Wherever a method is named below, the value is a machine-learned estimate of what it would give, not a calculation or measurement. Some random noise has been added.

For an In vacancy adjacent to a Zr-on-Ga substitution in CuAu-type In$_{0.5}$Ga$_{0.5}$As (ordered alloy), the ML-estimated HSE complex binding energy (neutral pair from neutral constituents, isolated defects minus complex) is 0.9 eV.
For reference, the ML-estimated HSE pairing energy (positive if bound) for neutral defects for the hafnium interstitial neighboring a phosphorus dopant on a silicon site in zinc blende SiGe (an ordered alloy) is 0.8 eV.
We report the ML-estimated HSE binding energy (positive if they attract) (between neutral defects) for Br on Si's site next to interstitial Cu in zinc-blende SiGe (F-43m, an ordered alloy) as about 1.2 eV.
Question: For a complex of one vacancy and four Al on adjoining lattice sites in diamond-cubic germanium with one Zr atom in an interstitial position attached, what is the attachment energy (one extra neutral interstitial joining a neutral cluster, positive if bound) in ML-estimated HSE? Answer: about 2.14 eV.
According to ML-estimated r²SCAN, the interface segregation energy for one B atom in place of a host Si atom at the buried interface of strontium (fcc)-covered SiGe(100) (remark: an idealized interface) equals -0.3 eV.
ML-estimated HSE binding energy of the complex (isolated defects minus complex) for neutral defects for a complex of Fe in an interstitial position and Pd in an interstitial position in α-stannous oxide (P4/nmm, tetragonal): 0.2 eV.
The value we adopt for the ML-estimated HSE binding energy (positive if they attract) (between neutral defects) of a substitutional N atom adjacent to an interstitial Ru atom in α-germanium is 1.9 eV.
We consider a single Mn interstitial attached to the dopant-decorated vacancy P3V in Ge, for which the ML-estimated HSE interstitial detachment energy (cost of moving the added interstitial far from the cluster, all species neutral) is 4.0 eV.
The ML-estimated HSE data give the binding energy E_b (neutral defects, energy released on pairing) for a vacancy of Ti next to C on Sr's site in tetragonal SrTiO3 (I4/mcm) as 7.3 eV.
